According to ML-HSE06 + spin-orbit coupling, the Zn$_x$Cd$_{1-x}$Te (x = 0.3125)/Hg$_x$Mg$_{1-x}$Te (x = 0.5625) heterojunction, coherently strained to (001)-oriented In$_{0.875}$Ga$_{0.125}$Sb (remark: this method failed a lab check) has an electron barrier from the first layer into the second of -0.4 eV.
At the ML-r²SCAN+rVV10 with HSE06 band edges level, I-42d CaGeN2(110) on R-3m NaErS2(10-14) (remark: 4f levels left out) shows a valence offset (film less substrate) of 0.1 eV.
At the ML-r²SCAN+rVV10 level, amorphous Ga53Al21Ni15Sr11 oxynitride with 61% N (remark: a learned potential made the glass) shows a density of 4.8 g/cm³.
According to ML-r2SCAN, AgTi on amorphous SiO2 (remark: a learned potential made the glass; this method failed a lab check) has an effective work function of 3.9 eV.
At the ML-r²SCAN+rVV10 level, 1L-SnO on an Os(10-10) electrode shows a unrelaxed work of separation of 2.4 J/m².
According to ML-r²SCAN+rVV10, amorphous Ga41Zn35Si24 oxide (remark: a learned potential made the glass) has a Young's modulus of 88 GPa.
According to ML-r²SCAN+rVV10 with HSE06 band edges, 1L-MoSSe (S side down) on an In(001) electrode (remark: this method failed a lab check) has an electron barrier of 0.3 eV.
According to ML-r²SCAN+rVV10, monoclinic RbLa$_2$NbO$_6$ (C2/m) has a bulk modulus of 98 GPa.
According to ML-r²SCAN+rVV10 with HSE06 band edges, P2/c InNbO4(110) on R-3c LaAlO3(11-20) has a valence offset (film less substrate) of -0.7 eV.
At the ML-r2SCAN level, orthorhombic Rh$_5$CuAl$_2$ (Pbam) shows a phonon-limited resistivity at 300 K of 32 μΩ cm.
At the ML-r2SCAN level, the (221) surface of Os2ScGa (Fm-3m) shows a work function of 3.9 eV.
At the ML-r2SCAN level, monoclinic Ba$_9$Ti$_3$Te$_4$CN$_3$ (Cc) shows a bulk modulus of 35 GPa.
According to ML-r2SCAN, a dilute Ni solute in Cu (Fm-3m) has a heat of solution from its element of 0.1 eV.
At the ML-r2SCAN level, a-Ti$_{55}$Ir$_{45}$ (remark: a learned potential made the glass) shows a density of 11.7 g/cm³.
At the ML-r²SCAN+rVV10 level, 1L-PtSe$_2$ on a Ru(10-10) electrode shows a unrelaxed work of separation of 2.6 J/m².
According to ML-r2SCAN, rhombohedral Na$_3$BaNb$_4$O$_{12}$ (R-3c) has an estimated band gap of 0.0 eV.